# Approximate values from a learned model for possibly hypothetical materials (not calculations)

| crystal | theory | remark | result |
|---|---|---|---|
| glassy Te0.51La0.42Al0.07O1.76 | ML-r2SCAN with HSE06's shift | a learned potential made the glass; this method failed a lab check | estimated optical band gap (Tauc) 3.82 eV |
| YSi2 (001) (I4_1/amd) deposited on Cu3NbSe4 (110) (P-43m) | ML-r2SCAN+rVV10 with HSE06 band edges | this method failed a lab check | electron injection barrier 1.05 eV |